We used a machine-learned model to estimate what the named method would give for every value below; these are not calculations or measurements. Some random noise has been added.

When a pair of adjacent defects in Si comprising a single Ti interstitial and P on a host lattice site is treated with ML-HSE06, the defect-pair binding energy (all species neutral, positive for attraction) is 0.52 eV.
The impurity-modified work of separation for a film of CoAl(110) on Hf-ended aluminium diboride-type HfB2(0001) with an amount of N equivalent to 1/2 ML at the interface (remark: not checked against measurements), according to ML-r2SCAN, is 2.56 J/m2.
We report the ML-HSE06 neutral complex binding energy for a single Ni interstitial with Pt at an interstitial site as its nearest neighbour in germanium as 1.28 eV.
Evaluating the minimum segregation energy (interface minus semiconductor interior, at the most favourable site) for the Bi-on-Ge substitution at the interface between Ca5Si3 and Ge(111) (remark: an idealized interface) with ML-r2SCAN gives -1.4 eV.
Modelling one Mo atom in an interstitial position at the buried interface of amorphous Si0.7Ge0.3O2-covered Si(001) (remark: an idealized interface; a learned potential made the glass) with ML-r2SCAN, one finds that the segregation energy (best interface site versus semiconductor bulk, negative values favour pile-up) is 0.17 eV.
This section concerns an interstitial H atom at the interface of Ge(001) with an overlayer of TaMoN (remark: an idealized interface), whose segregation energy per dopant atom in ML-r2SCAN is about -1.8 eV.
In the ML-HSE06 description of a single PIn3V defect in Si (Fd-3m) (remark: all defects neutral), the total cluster binding energy is about 6.7 eV.
